Estimated by a model fitted to DFT

| compound | theory | remark | work of separation [J/m2] |
|---|---|---|---|
| MgPd(110)/BiGaO3(001) | ML-estimated r²SCAN+rVV10 | this method failed a lab check: work of separation | 1.35 |
| LaCuO2(01-12)/MgH2(110) | ML-estimated r²SCAN+rVV10 | - | 0.99 |
| Ni3Se2(01-12)/BaBiO3(10-1) | ML-estimated r²SCAN+rVV10 | this method failed a lab check: work of separation | 1.2 |
| Pm-3m LaSn3(111) on P63/mmc YSF(0001) | ML-estimated r²SCAN+rVV10 | this method failed a lab check: work of separation | 0.7 |
| NiSi2(111)/LuS(100) | ML-estimated r²SCAN+rVV10 | - | 1.89 |
| NiAs(10-11)/Cr3C2(100) | ML-estimated r²SCAN+rVV10 | - | 3.43 |
| Ni3Si(110)/ZnAl2S4(100) | ML-estimated r²SCAN+rVV10 | this method failed a lab check: work of separation | 1.85 |
| Fm-3m PtSn2(111) on P-3m1 Mg3Sb2(0001) | ML-estimated r²SCAN+rVV10 | this method failed a lab check: work of separation | 1.39 |
| KNdTe2(10-14)/SrCaSi(100) | ML-estimated r²SCAN+rVV10 | - | 0.74 |
| Zr(0001)/VSi2(11−21) interface | ML-estimated r²SCAN+rVV10 | this method has passed no lab check, and failed one on pairs that react | 4.06 |
| V(110) on MgSiN2(100) (β-NaFeO2 structure) | ML-estimated r²SCAN+rVV10 | this method failed its lab check | 2.97 |
| P42/mnm CoF2(100) on Fd-3m CoAl2O4(110) | ML-estimated r²SCAN+rVV10 | - | 1.51 |